These calculated values have been blurred a little, so none is exact.

Based on approximate r2SCAN, the E_seg at the most stable site for Ir alloyed with Zn (T = 900 K) is estimated at about -0.27 eV.
Based on approximate r2SCAN, the E_seg at the most stable site for Au alloyed with Be (T = 800 K) is estimated at -0.94 eV.
Based on approximate r2SCAN, the E_seg at the most stable site for Si in hcp Co at 850 K is estimated at -0.09 eV.
Density functional theory with approximate r2SCAN puts the E_seg at the most stable site for Mn in W at 400 K at -1.2 eV.
If you need the E_seg at the most stable site for W in Ta at 500 K, approximate r2SCAN gives about 0.20 eV.
The approximate r2SCAN data give the E_seg at the most stable site for Ta alloyed with Cu (T = 800 K) as -1.1 eV.
The approximate r2SCAN functional places the E_seg at the most stable site for Te in Al at 450 K at -1.04 eV.
The E_seg at the most stable site for S in Ni at 550 K, according to approximate r2SCAN, is -1.7 eV.
